Formula & Symmetry & Case & Functional & Remark & Result \\
\hline
Sr3Co(BN)3 & P63/m & Sr migration by the interstitial mechanism, charge: 2, path: the easiest & ML-HSE06 on a learned potential's paths & - & migration barrier 0.9 eV \\
melt-quenched amorphous B$_{22.3}$Si$_{7.6}$Nb$_{4}$Ta$_{2.2}$O$_{64}$ & - & - & ML-DFT (r2SCAN) & a learned potential made the glass & static dielectric constant 5.3 \\
Mg in the W matrix (T = 700 K) & - & - & ML-DFT (r2SCAN) & - & free energy of segregation to grain boundaries -0.7 eV \\
AgH$_{2}$F$_{3}$ & C2/c & at 300 K & ML-DFT (r2SCAN) & - & isotopically pure lattice thermal conductivity 1.1 W/(m K) \\